Values estimated by a neural network for real and hypothetical materials (not calculations):

| formula | space group | method | remark | top optical phonon [cm-1] |
|---|---|---|---|---|
| CoBr2·2H2O | C2/m | ML-r2SCAN+U+rVV10 | without LO-TO splitting | 3632 |
| Sr₂CaP₂ | Cmc2₁, no. 36 | ML-r2SCAN | without LO-TO splitting | 298 |
| Pt₂ZrO₆ | P3̄1m, no. 162 | ML-r2SCAN | without LO-TO splitting | 707 |
| K2HgGeS4 | I-42m | ML-r2SCAN+rVV10 | without LO-TO splitting | 388 |
| Sr₂AcGdS₄O | Cmmm, no. 65 | ML-r2SCAN | without LO-TO splitting | 442 |
| RbTaOBr₂Cl₂ | P1̄, no. 2 | ML-r2SCAN | without LO-TO splitting | 777 |
| RaIrF6 | R-3 | ML-r2SCAN | without LO-TO splitting | 605 |
| Cs₂AcYAs₂S₉ | P1, no. 1 | ML-r2SCAN+rVV10 | without LO-TO splitting | 451 |
| V₂O₅ | Pnma, no. 62 | ML-r2SCAN+rVV10 | without LO-TO splitting | 1074 |
| Y₃MgO₇ | Cmc2₁, no. 36 | ML-r2SCAN | without LO-TO splitting | 829 |
| Sr4SnSe5 | I4 | ML-r2SCAN+rVV10 | without LO-TO splitting | 158 |
| ScCuSe2 | P3m1 | ML-r2SCANh | without LO-TO splitting | 280 |
| Ag2ZnSiO4 | I-4 | ML-B3LYP | without LO-TO splitting | 896 |
| CuZn₂(AsO₄)₂ | R3̄, no. 148 | ML-r2SCAN | without LO-TO splitting | 885 |
| CuFeS2 | I-42d | ML-r2SCAN | without LO-TO splitting | 356 |
| UH₂I₂O₅ | C2, no. 5 | ML-r2SCAN | without LO-TO splitting | 3335 |